{"formula": "SbSe₂", "sg": "C2", "case": "neutral missing selenium atom (v_Se), Se-rich growth conditions", "xc": "ML-r2SCAN+rVV10", "formation energy [eV]": 0.81}
{"formula": "InY₇N₈", "sg": "F4̄3m", "case": "neutral missing nitrogen atom (v_N), N-rich growth conditions", "xc": "ML-r²SCAN", "formation energy [eV]": 1.96}
{"formula": "LaIrZn₂", "sg": "Cmcm", "case": "neutral missing lanthanum atom (v_La), La-rich growth conditions", "xc": "ML-r²SCAN", "formation energy [eV]": 3.53}
{"formula": "Pm₂EuZn₁₃Ir", "sg": "R3m", "case": "neutral missing iridium atom (v_Ir), Ir-rich growth conditions", "xc": "ML-r²SCAN", "formation energy [eV]": 2.04}
{"formula": "FeOsSi2", "sg": "P21", "case": "neutral Si vacancy, Si-rich", "xc": "ML-r²SCAN", "formation energy [eV]": 1.79}
{"formula": "SnMoO5", "sg": "P21", "case": "neutral O vacancy, O-rich", "xc": "ML-r²SCAN", "formation energy [eV]": 3.06}
{"formula": "Mg₂Pd₈Zn", "sg": "P4/mmm", "case": "neutral missing zinc atom (v_Zn), Zn-rich growth conditions", "xc": "ML-r2SCAN+rVV10", "formation energy [eV]": 2.65}
{"formula": "ScZr2AlN", "sg": "P4/mmm", "case": "neutral Sc vacancy, Sc-rich", "xc": "ML-r²SCAN", "formation energy [eV]": 2.07}